Values estimated by a neural network (not calculations).

Crystal	Space group	Method	Hole mass (along c) [m_e]
NdNb2Cu3O9	Pbcm	ML-r²SCAN+U	7.1